Surrogate-model predictions

Within ML-predicted r²SCAN+rVV10, cubic BP(111)B on a rhombohedral YOF(0001) substrate is found to have a work of separation of 0.36 J/m2. Within ML-predicted r²SCAN+rVV10, L10 MnPt(001) on an orthorhombic ZrPtGe(001) substrate is found to have a work of separation of 3.92 J/m2. Immm Li2PdO2(011) on P4/mbm RbAlF4(100) was studied in ML-predicted r²SCAN+rVV10, where its work of separation equals 0.59 J/m2. orthorhombic TiGe2(010) on a B2 HoRh(110) substrate was studied in ML-predicted r²SCAN+rVV10, where its work of separation equals 2.62 J/m2. monoclinic NbSb2(10-1) on a SiO2(100) [I-42d] substrate was studied in ML-predicted r²SCAN+rVV10 (remark: this method failed a lab check: work of separation), where its work of separation equals 1.38 J/m2. Within ML-predicted r²SCAN+rVV10, Pm-3m HfIr3(111) on Imm2 Cu2GeTe3(121) is found to have a work of separation of 2.76 J/m2. Within ML-predicted r²SCAN+rVV10, hexagonal YB2(10-11) on a rhombohedral RbTbSe2(10-14) substrate (remark: this method failed a lab check: work of separation) is found to have a work of separation of 1.08 J/m2. orthorhombic Pd2B(101) on a cubic MgAg(110) substrate was studied in ML-predicted r²SCAN+rVV10, where its work of separation equals 2.58 J/m2. P4/mmm FePt(101) on P6422 TaSi2(10-10) was studied in ML-predicted r²SCAN+rVV10, where its work of separation equals 3.54 J/m2. cubic ScPtSb(110) on a c-BN(110) substrate was studied in ML-predicted r²SCAN+rVV10, where its work of separation equals 1.15 J/m2. Within ML-predicted r²SCAN+rVV10, CaCu5-type YCo5(0001) on a cubic InP(111)B substrate (remark: this method failed a lab check: work of separation) is found to have a work of separation of 2.98 J/m2. Within ML-predicted r²SCAN+rVV10, L12 VIr3(111) on an anti-ThCr2Si2-type Gd2BiO2(001) substrate is found to have a work of separation of 3.51 J/m2. cubic NbO(100) on a trigonal CaMg2N2(0001) substrate was studied in ML-predicted r²SCAN+rVV10 (remark: this method failed a lab check: work of separation), where its work of separation equals 1.74 J/m2. Within ML-predicted r²SCAN+rVV10, SiO2(001) [I-42d] on a TiSi2-type RuAl2(111) substrate is found to have a work of separation of 2.29 J/m2. tetragonal V3B2(110) on a cubic TiCoSb(110) substrate was studied in ML-predicted r²SCAN+rVV10 (remark: this method failed a lab check: work of separation), where its work of separation equals 4.29 J/m2. Within ML-predicted r²SCAN+rVV10, Pm-3m HoTl(110) on P-31c Ti3O(10-10) is found to have a work of separation of 2.72 J/m2. C15 YPt2(110) on a B2 TbMg(110) substrate was studied in ML-predicted r²SCAN+rVV10, where its work of separation equals 3.12 J/m2. B2 YAg(110) on a hexagonal Dy(0001) substrate was studied in ML-predicted r²SCAN+rVV10, where its work of separation equals 2.02 J/m2. monoclinic Pt3Si(110) on an orthorhombic ZrSi(001) substrate was studied in ML-predicted r²SCAN+rVV10, where its work of separation equals 3.83 J/m2. Within ML-predicted r²SCAN+rVV10, L12 CuAu3(110) on a hexagonal Pm(0001) substrate is found to have a work of separation of 3.29 J/m2. Within ML-predicted r²SCAN+rVV10, tetragonal Nb5Se4(110) on a monoclinic TaAs2(10-1) substrate is found to have a work of separation of 0.98 J/m2. cubic YPt3(111) on a rhombohedral Bi4Se3(0001) substrate was studied in ML-predicted r²SCAN+rVV10, where its work of separation equals 1.67 J/m2. Fd-3m YIr2(110) on Fm-3m Ir(100) was studied in ML-predicted r²SCAN+rVV10, where its work of separation equals 4.69 J/m2. Within ML-predicted r²SCAN+rVV10, Ag(001) in contact with OsB2(210) (ruthenium diboride structure) (remark: this method has passed no lab check, and failed one on pairs that react) is found to have a work of separation of 2.19 J/m2. tetragonal WSi2(001) on a bcc Nb(110) substrate was studied in ML-predicted r²SCAN+rVV10, where its work of separation equals 4.63 J/m2. Pm-3m NbIr3(100) on Pnma PtGe(001) was studied in ML-predicted r²SCAN+rVV10, where its work of separation equals 3.71 J/m2. orthorhombic Y3Ge4(001) on a cubic TiRu(111) substrate was studied in ML-predicted r²SCAN+rVV10, where its work of separation equals 3.57 J/m2. tetragonal CoPt(101) on a TiSi2(021) [Cmcm] substrate was studied in ML-predicted r²SCAN+rVV10, where its work of separation equals 3.73 J/m2. Within ML-predicted r²SCAN+rVV10, tetragonal Ir3Si(001) on a cubic MgPd(100) substrate is found to have a work of separation of 3.64 J/m2. Within ML-predicted r²SCAN+rVV10, hexagonal MoTe2(0001) on an orthorhombic SrCaSi(001) substrate is found to have a work of separation of 0.68 J/m2. Within ML-predicted r²SCAN+rVV10, TiN(001) on BeAl2O4(100) (olivine structure) (remark: this method failed a lab check: a work of adhesion's change between two substrates) is found to have a work of separation of 1.13 J/m2. Within ML-predicted r²SCAN+rVV10, orthorhombic FeAl3Si2(001) on a tetragonal Cs2HgO2(001) substrate (remark: this method failed a lab check: work of separation) is found to have a work of separation of 1.8 J/m2.